Learned estimates of DFT results for possibly hypothetical materials

ML-r2SCAN meta-GGA gives the (0001) surface plane of hexagonal cobaltous sulfide (P6<sub>3</sub>/mmc, No. 194) a vacuum work function of 5.48 eV.